Calculated results with some random noise added

Calculations on a complex of a single H interstitial and Mg on the Hf sublattice at nearest-neighbour separation in polar orthorhombic HfO2 with approximate HSE06 yield a binding energy (positive if they attract) (Mg_Hf(-2) + H_i(+1) → Mg_Hf–H_i(-1)) of 1.34 eV.
Calculations on Al on C's site next to interstitial H in C (Fd-3m) with approximate HSE06 yield a binding energy (positive if they attract) (Al_C(-1) + H_i(+1) → Al_C–H_i(0)) of 2.67 eV.
With approximate HSE06, we obtain for a complex of substitutional bismuth on the silicon sublattice and gallium replacing a silicon atom in silicon a binding energy of the neutral pair of 1.63 eV.